Output of a DFT surrogate for possibly hypothetical materials (not first-principles results)

We ran ML-r2SCAN on Cs4Na9H15Pd5 in P4/n and found that its electronic permittivity by r2SCAN is 4.76.
We ran ML-r2SCAN+U+rVV10 and HSE06 on LiMnCl3 in C2 and found that its electronic permittivity is 2.97.
We ran ML-r2SCAN on NaLi2AlH6 in R3 and found that its electronic permittivity is 3.30.
When TiGeNOF9 in P213 is calculated with ML-r2SCAN, the electronic permittivity by r2SCAN is 2.21.
We ran ML-r2SCAN on Ag2AlF5 in Cmcm and found that its electronic permittivity is 2.48.
When Zn4Te3PbS6 in Cm is calculated with ML-r2SCAN, the electronic permittivity by r2SCAN is 9.0.
When LiBC4O8 in P-1 is calculated with ML-r2SCAN, the electronic permittivity is 2.38.
We ran ML-HSE06, on the structure from r2SCAN on KAsP2S7 in P21/c and found that its electronic permittivity in HSE06 is 4.56.
We ran ML-r2SCAN on YbAlO3 in Pnma and found that its electronic permittivity is 4.12.
We ran ML-r2SCAN on MoIn26P27 in F-43m and found that its electronic permittivity by r2SCAN is 10.4.
We ran ML-HSE06 on Sr3OsO6 in P-1 and found that its electronic permittivity is 4.35.
When NaSc2TaO6 in R-3 is calculated with ML-r2SCAN, the electronic permittivity by r2SCAN is 3.59.
When Gd2TiO5 in P21/c is calculated with ML-HSE06, the electronic permittivity is 3.81.
We ran ML-r2SCAN on NaAsSe2 in C2/c and found that its electronic permittivity by r2SCAN is 7.04.
When KV3Si6O17 in Cm is calculated with ML-HSE06, the electronic permittivity is 2.78.
We ran ML-HSE06 on Ca10Te5Se3O2 in R3m and found that its electronic permittivity is 5.31.
We ran ML-r2SCAN on CsRbCl2F8 in I-4 and found that its electronic permittivity is 2.31.
We ran ML-r2SCAN+U+rVV10 and HSE06 on Cs3Li2CoNiCl9 in P63/mmc and found that its electronic permittivity is 2.93.
We ran ML-r2SCANh on MgCdZnO3 in Cc and found that its electronic permittivity is 3.66.
When Li2Ni5MnO8 in Immm is calculated with ML-HSE06, the electronic permittivity is 5.13.
We ran ML-HSE06 on Ra2Mo3O10 in C2/m and found that its electronic permittivity is 5.53.
We ran ML-r2SCAN+U and HSE06 on BiMo2F11 in Ibam and found that its electronic permittivity is 2.69.
When MgAl2TiO6 in Pc is calculated with ML-HSE06, the electronic permittivity is 3.78.
We ran ML-r2SCAN and HSE06 on CsO3 in I4/mcm and found that its electronic permittivity is 2.29.
When KInW2O8 in P-3m1 is calculated with ML-HSE06, the electronic permittivity is 2.69.
We ran ML-HSE06, on the structure from r2SCANh on Ca3BiSb in R-3m and found that its electronic permittivity in HSE06 is 8.2.
When Nb2Tl3SbO9 in P-1 is calculated with ML-HSE06, the electronic permittivity is 5.04.
When NaBa3SiS3 in I-43m is calculated with ML-r2SCAN, the electronic permittivity is 5.20.
When CrNbO3 in Pnma is calculated with ML-HSE06, the electronic permittivity is 8.1.
When Ra3Se2O9 in P63/mmc is calculated with ML-HSE06, the electronic permittivity is 3.34.
When TiSb2O7 in Pa-3 is calculated with ML-r2SCAN, the electronic permittivity is 4.55.
We ran ML-HSE06 on Sm2Nb2O7F2 in C2/m and found that its electronic permittivity is 3.97.